ML estimates for known or invented materials (not calculations)

When a nitrogen dopant on an oxygen site (N_O) in monoclinic Mo₂O₉Zn₃ (P2₁/m) (optimal growth conditions for forming the defect) is calculated with ML-r2SCAN with HSE06 band edges (remark: further charges may be stable), the formation energy ΔEf with the Fermi level at the center of the bandgap is 2.99 eV. When LaOF (101)/GaP (110) is calculated with ML-r2SCAN+rVV10 (remark: this method failed a lab check), the W_sep is 1.13 J/m².